Sr0.5Pb0.5HfO3/Ba0.5Sr0.5TiO3 on CaSnO3(001) | an ML model of a dielectric-dependent hybrid + spin-orbit coupling (remark: this method failed a lab check) | barrier height for electrons going from the first layer to the second layer -1.22 eV
(01-12) rhombohedral Ba<sub>4</sub>Au<sub>2</sub>Br surface in R-3m | ML-r²SCAN+rVV10 | γ<sub>surf</sub> 0.39 J/m^2
rhombohedral GaCN<sub>2</sub> in R-3m | ML-r2SCAN meta-GGA | lattice contribution to the thermal conductivity at 300 K (directional average, single isotope per element, r2SCAN + BTE) 5.6 W m⁻¹ K⁻¹
stack of two CaPSe<sub>3</sub> monolayers | ML-r²SCAN+rVV10 (remark: this method failed a lab check) | work of separation 0.215 J/m^2